These calculated values have been blurred a little, so none is exact.

With exchange and correlation described by approximate DFT (r2SCAN), the energy relative to the main interface site (As site, third atomic layer of GaAs) for substitutional C on the As site at the Al0.5Ga0.5As/GaAs(001) interface (1.56×10¹⁴ atoms/cm²) is about 0.26 eV.
For a system consisting of Cu_i at the Ge/Si(001) heterointerface (1.69×10¹⁴ atoms/cm²) (remark: another sort of site lies lower), the approximate DFT (r2SCAN) energy change on moving the impurity from bulk germanium to the interface is about -0.6 eV.
Result for an YSi/GaAs (001) stack (remark: this method failed a lab check: a barrier's change between two contacts on one III–V crystal; this method failed a lab check: a barrier's change between two nitrides or other such compounds on Si or Ge), approximate r2SCAN with HSE06 band edges level, Schottky barrier to the conduction band: about 0.82 eV.
Approximate hybrid DFT (HSE06) predicts the metastable transition level ε(2+/3+) measured from the VBM for Si on the La site adjacent to Hf on the La site (Si_{La}–Hf_{La}) in hexagonal La2O3 to be about 0.64 eV.
